Estimates from a network trained on simulations for known or invented materials (not simulated directly)

With ML-r2SCAN meta-GGA, we obtain for Ca1 Fe1 N2 (space group C2/c) a μ_0M_s of 0.00 T.
With ML-r2SCAN meta-GGA, we obtain for As1 Ba1 Ca1 P1 Zn1 (space group Cmc21) a maximum longitudinal piezoelectric voltage coefficient of 128 mV m/N.
Calculations on Pd12 Sb1 Sc3 (space group P4/mmm) with ML-r2SCAN meta-GGA yield a luminous transmittance of a 10 nm thick film of 15 %.
With ML-r²SCAN+rVV10, we obtain for Dy1 H1 Se2 (space group R-3m) a specific heat at constant volume at 298 K of 0.26 J g⁻¹ K⁻¹.
Calculations on the I4/mcm Ta5Ge3(110)/P-6m2 ZrTe(10-10) interface with ML-r²SCAN+rVV10 yield a ΔΦ (film relative to the substrate) of -0.5 eV.
With ML-r²SCAN + SOC, we obtain for Mg3ZrCd3Sn2Se10 (space group P1) a valence-band spin-splitting coefficient α of 0.232 eV Å.
Calculations on interstitial H in SrBe2P2 (space group P-3m1) (in the growth that favours it most) with ML-r²SCAN+rVV10 with HSE06 band edges (remark: further charges may be stable) yield an E_f(q = -1, EF = E_VBM) of 2.4 eV.
With ML-r²SCAN+rVV10, we obtain for Na1 Pr1 Te2 (space group R-3m) a me* along c of 0.6 m0.